Estimated by a model fitted to DFT

Within ML-HSE06, Si on Hf's site next to interstitial C in polar orthorhombic HfO2 (Pca21) (remark: shallow levels aren't counted) is found to have a -2/-3 thermodynamic level (from VBM) of 5.52 eV.
Within ML-estimated HSE06, Cl on C's site next to interstitial Cu in 4H-SiC (remark: shallow levels aren't counted) is found to have a +4/+2 level relative to the VBM of 0.87 eV.
A nearest-neighbor pair of an O vacancy and Re substituting for Al in α-Al2O3 was studied in estimated HSE06 (remark: shallow levels aren't counted), where its transition level above valence band (0/-1) equals 6.12 eV.